Neural-network predictions for real and hypothetical materials (not simulated directly)

Task: estimate the ML-r2SCAN+rVV10 with HSE06 band edges result for CuZn(110) bonded to calcium oxide (001).
Answer: Schottky barrier to the conduction band 2.9 eV

Q: What does ML-r2SCAN+rVV10 with HSE06 band edges give for gold(001) bonded to calcium oxide (001)?
A: The Schottky barrier to the conduction band is 3.4 eV.

Q: What does ML-r2SCAN+rVV10 with HSE06 band edges give for RuAl(110) on SrMoO4(112) (scheelite structure)?
A: The Schottky barrier to the conduction band is 1.0 eV.

Task: estimate the ML-r2SCAN+rVV10 with HSE06 band edges result for palladium(001) bonded to brookite-structured titanium dioxide (001).
Answer: Schottky barrier to the conduction band 1.0 eV

Task: estimate the ML-r2SCAN+rVV10 with HSE06 band edges result for Ir(111) on HfSiO4(101) (zircon structure).
Answer: Schottky barrier to the conduction band 4.5 eV

Task: estimate the ML-r2SCAN+rVV10 with HSE06 band edges result for tin(100) bonded to tungsten trioxide (001).
Answer: Schottky barrier to the conduction band 0.2 eV

Task: estimate the ML-r2SCAN+rVV10 with HSE06 band edges result for Pd(111) on Si3N4(0001) (α-silicon nitride structure).
Answer: Schottky barrier to the conduction band 4.4 eV

Task: estimate the ML-r2SCAN+rVV10 with HSE06 band edges result for Na(110) on NaF(110) (rock salt structure).
Answer: Schottky barrier to the conduction band 1.7 eV

Task: estimate the ML-r2SCAN+rVV10 with HSE06 band edges result for potassium(110) bonded to polar orthorhombic hafnia-structured zirconia(100).
Answer: Schottky barrier to the conduction band 0.6 eV

Task: estimate the ML-r2SCAN+rVV10 with HSE06 band edges result for CuAu(101) bonded to yttrium tantalate (−111).
Answer: Schottky barrier to the conduction band 2.0 eV

Q: What does ML-r2SCAN+rVV10 with HSE06 band edges give for titanium aluminide (101) bonded to calcium oxide (001)?
A: The Schottky barrier to the conduction band is 1.6 eV.

Q: What does ML-r2SCAN+rVV10 with HSE06 band edges give for Cu3Au(111) on LaScO3(001) (orthorhombic perovskite structure)?
A: The Schottky barrier to the conduction band is 2.7 eV.

Task: estimate the ML-r2SCAN+rVV10 with HSE06 band edges result for molybdenum(110) bonded to Sn-ended calcium stannate (010).
Answer: Schottky barrier to the conduction band 0.7 eV

Q: What does ML-r2SCAN+rVV10 with HSE06 band edges give for sodium(110) bonded to Ca-ended calcium titanate (010)?
A: The Schottky barrier to the conduction band is 0.5 eV.

Q: What does ML-r2SCAN+rVV10 with HSE06 band edges give for antimony(0001) bonded to magnesium gallate (001)?
A: The Schottky barrier to the conduction band is 1.9 eV.

Task: estimate the ML-r2SCAN+rVV10 with HSE06 band edges result for lead(001) bonded to sodium tantalate (001).
Answer: Schottky barrier to the conduction band 0.1 eV